Estimates for ideal, clean interfaces

Q: What does ML-predicted r²SCAN+rVV10 give for ZrGe2(010) [Cmcm] grown on Ru(0001) [P6_3/mmc]?
A: The separation work is 4.05 J/m2.

Q: What does ML-predicted r²SCAN+rVV10 give for ThN(111) [Fm-3m] grown on Cd(0001) [P6_3/mmc]?
A: The separation work is 1.95 J/m2.